All values below are estimates from a machine-learned model of what the named method would give, not calculations or measurements. Some random noise has been added.

The ML-estimated r2SCAN+rVV10 result for the relaxed work of separation (cost per unit area of detaching the film, with the impurity on the more favourable face) of an overlayer of Ti(0001) on Sr-ended orthorhombic perovskite-type SrHfO3(010) with C at 2.5 atoms per nm² at the buried interface (remark: this method failed a lab check: a work of adhesion's change between two substrates) is 2.0 J/m2.
The ML-estimated r2SCAN number for the relaxed separation work (lower of the values for leaving the impurity on the film or on the substrate) of the In(101)/Al-ended 211 MAX-type Ti2AlN(0001) boundary decorated with 2.9 atoms of B per square nanometre (remark: not checked against measurements) is 0.9 J/m².
Turning to an extra Sc atom between lattice sites at the interface between amorphous AlO1.29N0.14 and Si(001) (remark: an idealized interface; a learned potential made the glass), the ML-estimated r2SCAN energy of segregation (dopant at the optimal interface site minus dopant in the semiconductor) amounts to -2.2 eV.
With ML-estimated r2SCAN, the relaxed interfacial work of separation for Sb(0001) on wurtzite-type AlN(11-20) with B impurities at 1.4e15 cm⁻² between them (remark: not checked against measurements) is 0.0 J/m².
What does ML-estimated HSE06 give for the pair dissociation energy (energy needed to split the neutral pair into isolated neutral defects) of SiGe, ordered as zinc blende (the real alloy is random) containing substitutional Br on the Ge site and one Ta atom in place of a host Ge atom as nearest neighbours? 1.3 eV.
Estimated binding energy (drop in energy from two distant neutral defects to one neutral pair) for SiGe, ordered as zinc blende (the real alloy is random) containing one Co atom in an interstitial position and an extra Hf atom between lattice sites as nearest neighbours (ML-estimated HSE06): 1.20 eV.
With exchange and correlation described by ML-estimated HSE06, the pairing energy (isolated neutral defects minus neutral pair, positive if bound) for a pair of adjacent defects in monolayer MoTe2 comprising As at a site normally held by Mo and one O atom adsorbed on the sheet is 1.0 eV.
With exchange and correlation described by ML-estimated HSE06, the neutral-pair binding energy (positive when the pair is more stable than its separate neutral parts) for a defect pair in germanium with Hf substituting for Ge next to a substitutional La atom is 2.4 eV.
The ML-estimated r2SCAN result for the relaxed work of adhesion of Sn(100) deposited over an amount of B equivalent to 0.50 ML on MoO2(-101) (tugarinovite structure) (remark: not checked against measurements) is 0.39 J/m2.
The entry for Si occupying one O site with substitutional B on the Ti site as its nearest neighbour in rutile TiO2 records the ML-estimated HSE06 neutral complex binding energy as 2.0 eV.
